Machine-learning estimates for known or invented materials (not simulated directly).

With ML-r2SCAN+rVV10, we obtain for InPrSe3 (space group P2_1/c, monoclinic) a mean lattice thermal conductivity with one isotope of each element at 300 K by the Boltzmann equation in r2SCAN of 0.79 W/(m K).
With ML-r2SCAN, we obtain for CaP4 (space group P2_1/c, monoclinic) (temperature: 300) a mean lattice thermal conductivity with one isotope of each element at 300 K by the Boltzmann equation in r2SCAN of 3.6 W/(m K).
Calculations on CuSiO4 (space group I-4, tetragonal) with ML-r2SCAN yield a mean lattice thermal conductivity with one isotope of each element at 300 K by the Boltzmann equation in r2SCAN of 5.8 W/(m K).
Calculations on YNaTe2O8 (space group I-4, tetragonal) (300 K) with ML-r2SCAN yield an isotopically pure lattice thermal conductivity of 2.51 W/(m K).
Calculations on SiSe (space group P2_1/c, monoclinic) (temperature: 300) with ML-r2SCAN+rVV10 yield a mean lattice thermal conductivity with one isotope of each element at 300 K by the Boltzmann equation in r2SCAN of 7.5 W/(m K).
With ML-r2SCAN+rVV10, we obtain for LaRhWO6 (space group P-31c, trigonal) a mean lattice thermal conductivity with one isotope of each element at 300 K by the Boltzmann equation in r2SCAN of 4.1 W/(m K).
With ML-r2SCAN, we obtain for SrTm2O4 (space group I41/amd) a mean lattice thermal conductivity with one isotope of each element at 300 K by the Boltzmann equation in r2SCAN of 7.5 W/(m K).
Calculations on Ce(ThN2)2 (space group Pbcn, orthorhombic) (300 K) with ML-r2SCAN yield an isotopically pure lattice thermal conductivity of 4.8 W/(m K).